ML estimates for materials that may not exist

compound, functional, remark, E_v(In₀.₂₅Ga₀.₇₅As) - E_v(In₀.₁₂₅Ga₀.₈₇₅As) [eV]
In0.25Ga0.75As/In0.125Ga0.875As on InP(001), ML-HSE06 + spin-orbit coupling, this method failed a lab check, 0.0